Properties predicted by machine learning for real and hypothetical materials.

[ML-r2SCAN with HSE06 band edges] YLaO₃ (#62), Zr_La (remark: further charges may be stable): ε(0/-) − E_v = 5.29 eV
[ML-DFT-HSE06] In₄GeTe₄ (#217), V_Te (remark: further charges may be stable): ε(0/-) − E_v = 1.06 eV
[ML-DD-RSH-CAM] ordered Ga₀.₂₅Al₀.₇₅N (#215), N_Al (remark: further charges may be stable): ε(0/-) − E_v = 3.29 eV
[ML-DFT-HSE06] Au₂Se₄O₁₁ (#15), Hᵢ (remark: further charges may be stable): ε(0/-) − E_v = 2.76 eV
[ML-r2SCAN with HSE06 band edges] SrSO₄ (#62), N_O (remark: further charges may be stable): ε(0/-) − E_v = 2.73 eV
[ML-r2SCAN with HSE06 band edges] GaCuO₂ (#166), Ni_Cu (remark: further charges may be stable): ε(0/-) − E_v = 2.23 eV
[ML-DD-RSH-CAM] SnF₄ (#139), S_F (remark: further charges may be stable): ε(0/-) − E_v = 7.31 eV
[ML-DD-RSH-CAM] ordered Ga₀.₅In₀.₅N (#26), V_N (remark: further charges may be stable): ε(0/-) − E_v = 2.14 eV
[ML-r2SCAN+rVV10 with HSE06 band edges] Bi₂Ca₂Ba (#164), V_Ba (remark: further charges may be stable): ε(0/-) − E_v = 0.09 eV
[ML-DFT-HSE06] Mg₂SrSb₂ (#164), Sbᵢ (remark: further charges may be stable): ε(0/-) − E_v = 1.00 eV
[ML-r2SCAN with HSE06 band edges] C₁₆H₁₆N₂ (#14), V_N (remark: further charges may be stable): ε(0/-) − E_v = 3.38 eV
[ML-r2SCAN with HSE06 band edges] MgSe₂O₅ (#60), C_O (remark: further charges may be stable): ε(0/-) − E_v = 2.59 eV
[ML-DFT-HSE06] CaMg3SiN4 (I41/a), S on N's site (remark: further charges may be stable): ε(0/-) − E_v = 3.63 eV
[ML-DFT-HSE06] YN (#186), Nᵢ (remark: further charges may be stable): ε(0/-) − E_v = 1.54 eV
[ML-r2SCAN+rVV10 with HSE06 band edges] SnMg₂Te₂I₂ (#166), Sb_Te (remark: further charges may be stable): ε(0/-) − E_v = 0.15 eV
[ML-DFT-HSE06] GdBiSe₃ (#161), N_Se (remark: further charges may be stable): ε(0/-) − E_v = 0.10 eV
[ML-r2SCAN with HSE06 band edges] Ge7Si9 (Pm), W on Ge's site (remark: further charges may be stable): ε(0/-) − E_v = 0.72 eV
[ML-r2SCAN with HSE06 band edges] BaSc2Si3O10 (P21/m), Mg on Sc's site (remark: further charges may be stable): ε(0/-) − E_v = 1.42 eV
[ML-r2SCAN with HSE06 band edges] CaSnB₂O₆ (#148), Li_Ca (remark: further charges may be stable): ε(0/-) − E_v = 1.56 eV
[ML-DFT-HSE06] PdLi₂O₂ (#71), Li_Pd (remark: further charges may be stable): ε(0/-) − E_v = 0.57 eV
[ML-r2SCAN with HSE06 band edges] Bi₂Ag₃K₃ (#166), K_Ag (remark: further charges may be stable): ε(0/-) − E_v = 1.44 eV
[ML-r2SCAN with HSE06 band edges] LaTa3O9 (P21/m), Cl on O's site (remark: further charges may be stable): ε(0/-) − E_v = 4.45 eV
[ML-DFT-HSE06] YAl7N8 (Cm), O on N's site (remark: further charges may be stable): ε(0/-) − E_v = 4.43 eV
[ML-DD-RSH-CAM] Al2SeS2 (I41md), Se vacancy (remark: further charges may be stable): ε(0/-) − E_v = 3.75 eV